These calculated values have been blurred a little, so none is exact

According to approximate HSE06, a Si–Zr defect pair (Si$_{\mathrm{Hf}}$–Zr$_{\mathrm{Hf}}$) in hafnium(IV) oxide (Pca2$_1$) has a transition level above valence band (-1/-2) of 4.71 eV.